Properties predicted by machine learning for materials that may not exist:

## CuZn(110)/LiCl(110)
ML-r2SCAN+rVV10 with HSE06 band edges results
electron barrier: 4.11 eV